{"formula": "CuTiO₃ (copper(II) titanate)", "sg": "Pnma", "case": "neutral titanium vacancy defect, titanium chemical potential at its upper limit", "xc": "ML-r2SCAN+U", "defect formation enthalpy ΔHf [eV]": 12.91}